Output of a DFT surrogate for real and hypothetical materials:

Crystal	Symmetry	Theory	mh [m0]
ZnIn₂Sn₂S₆	C2/m	ML-r²SCAN+rVV10	0.44
SrCa₆Hg₃Mo₆Se₁₅	P1̄	ML-r²SCAN+rVV10	2.38